Within ML-r2SCAN+rVV10, PtTe (11-20) [P63/mmc] is found to have a work function of 4.8 eV.